All results below come from a machine-learned surrogate that estimates what the named method would give; none is a calculation or measurement. Some random noise has been added.

The ML-predicted DFT-HSE06 prediction for the complex binding energy (energy released on pairing) for neutral pair from neutral constituents of the complex formed by substitutional antimony on the oxygen site and substitutional tellurium on the oxygen site in zircon-type ZrSiO4 is 1.9 eV.
Our ML-predicted DFT-HSE06 estimate of the binding energy (cost of moving the two defects far apart, all species neutral) for the defect formed when a vacancy on the Mo sublattice captures an adsorbed Ta atom in MoTe2 monolayer is 4.0 eV.
In this work, the binding energy (positive if they attract) (between neutral defects) for a pair made of a phosphorus-on-lanthanum substitution and a bismuth-on-oxygen substitution in hexagonal La2O3 at the ML-predicted DFT-HSE06 level is 3.8 eV.
Evaluating the E_b for neutral pair from neutral constituents (energy cost of separating the pair) for a vacancy of N next to Ru on Si's site in Si2N2O (Cmc21) with ML-predicted DFT-HSE06 gives about 4.51 eV.
The table lists the ML-predicted DFT-HSE06 pairing energy for neutral defects (positive means attraction) for Hf on Zr's site next to interstitial Nb in monoclinic ZrO2 (P21/c) as about 0.9 eV.
For reference, the ML-predicted DFT-HSE06 binding energy (neutral defects, energy cost of separating the pair) for the N(S)–V(S) pair in 2H-tungsten disulphide (P6₃/mmc, #194) is 0.3 eV.
Note that the ML-predicted DFT-HSE06 pair binding energy (neutral defects, energy cost of separating the pair) for a H-for-C substitution next to a Co interstitial in 3C-silicon carbide (F-43m) is 4.8 eV.
The predicted binding energy Eb for neutral pair from neutral constituents (positive if bound) for the C_i-Ru_i complex in ceria (CeO2), using ML-predicted DFT-HSE06, is 2.6 eV.
ML-predicted DFT-HSE06 pair binding energy for neutral pair from neutral constituents (positive means attraction) for calcium at the beryllium position adjacent to indium at the beryllium position in wurtzite BeO: 0.36 eV.
